ML estimates for known or invented materials (not first-principles results):

We ran ML-hybrid DFT (HSE06) on Cu8Cr3O16(SO4) (Pm, monoclinic) and found that its estimated bandgap energy is 2.49 eV.

We ran ML-hybrid DFT (HSE06) on a Mg vacancy defect in MgCd2BeTe4 (I-4, tetragonal) (remark: further charges may be stable) and found that its (0/-) defect level above the top of the valence band is 0.63 eV.